Estimates for ideal, clean interfaces

{"compound": "C15 NdPt₂(110) on cubic LaAlO₃(110)", "method": "surrogate r²SCAN+rVV10", "remark": "this method failed a lab check: work of separation", "work of separation [J/m²]": 1.74}
{"compound": "cubic Nb₃Pt(111) on hexagonal MoTe₂(0001)", "method": "surrogate r²SCAN+rVV10", "remark": "this method failed a lab check: work of separation", "work of separation [J/m²]": 1.55}
{"compound": "La(111) on MoO2(−101) (tugarinovite structure)", "method": "surrogate r²SCAN+rVV10", "remark": "this method has passed no lab check, and failed one on pairs that react", "work of separation [J/m²]": 3.22}
{"compound": "fcc Ni(100) on tetragonal CrO₂(100)", "method": "surrogate r²SCAN+rVV10", "work of separation [J/m²]": 1.89}